crystal & symmetry & theory & absorptive part ε$_2$ of the complex permittivity for 633 nm light \\
\hline
Be$_2$Hf$_3$ & P4/mmm, No. 123 & ML-r²SCAN & 20 \\
Fe2CrNb & P4/mmm & ML-r²SCAN & 27 \\
Au$_{12}$NiLa$_3$ & Cmcm, No. 63 & ML-r²SCAN & 15 \\
Ni$_2$As & P4/nmm, No. 129 & ML-r²SCAN & 16 \\
Ir$_2$CoZn$_3$V$_2$Nb & P3m1, No. 156 & ML-r²SCAN & 36 \\
Rh$_4$Ag$_{24}$Fe$_8$Sr$_3$ & Cmmm, No. 65 & ML-r²SCAN & 17 \\
TiInC & Pmmn, No. 59 & ML-r²SCAN & 19 \\
CaY7Ta3Cu3Ir27 & P4/mmm & ML-r²SCAN & 26 \\
Ni$_6$PdCa$_2$ & P2$_1$2$_1$2$_1$, No. 19 & ML-r²SCAN & 19 \\
Bi$_6$CuMg$_6$N$_2$ & Pmmm, No. 47 & ML-r2SCAN+rVV10 & 12 \\
WTa$_2$Si & Pmmm, No. 47 & ML-r²SCAN & 27 \\
LuNiC2 & Amm2 & ML-r²SCAN & 15 \\
LaScZn17 & R3m & ML-r²SCAN & 33 \\
NiPdMg$_6$ & R$\bar{3}$m, No. 166 & ML-r²SCAN & 22 \\
Be$_4$PdMgAs & I2$_1$2$_1$2$_1$, No. 24 & ML-r²SCAN & 16 \\
SrC$_{10}$ & Im$\bar{3}$, No. 204 & ML-r²SCAN & 7 \\